ML-DFT (r2SCAN) gives barium aluminum germanide (Ba8AlGe2) (space group C2/m) a lowest plasma frequency of 0.9 eV.
ML-r²SCAN shifted to the HSE06 gap gives tantalum iridium indium arsenide (Ta2Ir2InAs) (space group P-4m2) a birefringence at 589 nm of 0.04.
ML-DFT (r2SCAN) gives bismuth copper molybdenum oxide (BiCuMo2O8) (space group Cc) an electron density of states mass of 3 m_e.
ML-DFT (r2SCAN) predicts that La2IrSi3 (space group Fmmm) has an interband ε2 (0.5 eV) of 40.
ML-DFT (r2SCAN) gives intermetallic Nb6W (space group R-3m) a reflectance (550 nm) of 56 %.
ML-r²SCAN+rVV10 gives amorphous Ta56Zr26Ni18 oxide (remark: a learned potential made the glass) a mean coordination of the cations of 5.8.
ML-DFT (r2SCAN) predicts that intermetallic Zr2Pd4ZnAl (space group R-3m) has a mean interband ε2 from 800 to 2500 nm of 31.
ML-DFT (r2SCAN) predicts that Ge3(Sb2O7)2 (space group P21/c) (T/K = 300) has a frequency below which heat is carried (90%) of 156 cm-1.
ML-DFT (r2SCAN) gives C16H13ClO3 (space group P-1) an estimated least direct gap slope with log volume of 1.0 eV.
ML-r²SCAN+U gives nickel platinum chromium oxide (NiPt2CrO6) (space group Cmmm) a formation energy with spin-orbit coupling of -1.2 eV/atom.
ML-DFT (r2SCAN) predicts that Sc3CAs (space group Cmcm) has a volume of 17 Å³ per atom.
ML-DFT (r2SCAN) predicts that LaY3Ag2As8Pd6 (space group P-4m2) has a plasmonic quality −ε1/ε2 at 633 nm of 0.0.
ML-r²SCAN+U predicts that yttrium vanadium oxide (YV5O7) (space group P21/c) has an electron density of states mass of 7 m_e.
ML-r²SCAN with HSE06's shift gives melt-quenched amorphous indium magnesium oxide (In0.54Mg0.46O1.27) (remark: a learned potential made the glass; this method failed a lab check) a refractive index at 633 nm of 1.98.
ML-r²SCAN with spin–orbit coupling predicts that B9H8IN3O (space group P-1) has a valence spin splitting coefficient α of 0.000 eV Å.
ML-r²SCAN+rVV10 predicts that strontium niobium antimonide (Sr3Nb2Sb4) (space group C2/c) has a highest plasma frequency of 1.9 eV.